Rough figures, taken from calculations and perturbed at random.

Turning to P21/c Ba2Bi2O5(011) on Fm-3m RbH(100), the approximate r²SCAN+rVV10 with HSE06 band edges VBM of Ba2Bi2O5 relative to RbH amounts to about 0.16 eV.
Property: work per unit area to separate the interface into two free surfaces; system: hexagonal BaAg5(11-21) on top of cubic ZrC(100); approximate r²SCAN+rVV10 value: about 1.31 J/m2.
In approximate PBE0, the transition level ε(+3/+2) measured from the VBM associated with fluorine at the oxygen position adjacent to carbon at the aluminum position in corundum (Al2O3) (remark: C_Al–F_O can rearrange into a lower defect) is 0.2 eV.
Checked the approximate r²SCAN+rVV10 with HSE06 band edges CBM of K2HgO2 relative to MgAl2O4 for tetragonal K2HgO2(001) on cubic MgAl2O4(100) and got about -2.7 eV.
Density functional theory with approximate r2SCAN puts the lowest total energy found for defects 4.87 Å apart minus that of the nearest pair in the +1 charge state for tin at the hafnium position adjacent to fluorine at the oxygen position in monoclinic HfO2 at about -0.12 eV.
Approximate HSE06 | an interstitial hydrogen atom at the interface of Al0.25Ga0.75N grown on (0001)-oriented GaN (2.85×10¹⁴ per cm²) | ΔE for solute transfer (bulk GaN → bulk Al0.25Ga0.75N) | 0.18 eV
For tin at the hafnium position adjacent to sulfur at the oxygen position in monoclinic HfO2 (remark: a level of S_O–Sn_Hf may be missing), the approximate HSE06 pair binding energy (positive means attraction) for neutral defects is about 0.90 eV.
Based on approximate r2SCAN, the lowest total energy found for defects 4.42 Å apart minus that of the nearest pair in the -2 charge state for zirconium at the hafnium position adjacent to carbon at the oxygen position in polar orthorhombic HfO2 (No. 29) is estimated at about 0.2 eV.
In approximate HSE06, the pair binding energy (positive means attraction) for neutral defects associated with Ca on La's site next to Ca on La's site in rhombohedral LaAlO3 (R-3c) is -0.5 eV.
For the energy for Si-site substitution in the second atomic layer of Si with respect to the main interfacial site for Pb substituting for Ge or Si at the Si/Si0.75Ge0.25(001) interface (1.66×10¹⁴ per cm²) (remark: the alloy is an ordered stand-in), the approximate HSE06 value is 0.0 eV.
With the approximate r²SCAN with HSE06 band edges functional, the Φ_Bn for the BAs(110)/HfRu interface (remark: this method failed its lab check) works out to about 1.5 eV.
Checked the approximate r2SCAN E_seg at the most stable site for Li solute in Al at 800 K and got about 0.0 eV.
Turning to diffusion of interstitial carbon in Ir, the approximate r2SCAN migration barrier for 3D percolation amounts to about 1.66 eV.
For rhombohedral KLuS2(10-14) on tetragonal Ga2AsP(100) [zincblende (110)], approximate r²SCAN+rVV10 with HSE06 band edges gives the VBM of KLuS2 relative to Ga2AsP as about -1.25 eV.
Approximate HSE06 pair binding energy (positive means attraction) for neutral defects for In on Cd's site next to a vacancy of Te in zinc-blende CdTe (F-43m): 0.4 eV.
Our approximate HSE06 + SOC estimate of the CBM of Zn0.5625Mg0.4375Se relative to Zn0.6875Cd0.3125S0.125Se0.875 for Zn0.6875Cd0.3125S0.125Se0.875/Zn0.5625Mg0.4375Se on GaAs(001) is 0.49 eV.
For tetragonal TmOI(001) on top of orthorhombic InGaN2(010) [wurtzite (10-10)], the approximate r²SCAN+rVV10 work per unit area to separate the interface into two free surfaces is 0.05 J/m2.
If approximate r2SCAN is used for F as an interstitial at the interface of In0.5Al0.5As on In0.5Ga0.5As(001) (0.72×10¹⁴ per cm²), the resulting interface segregation energy with respect to a bulk-like site in In0.5Ga0.5As is -0.57 eV.
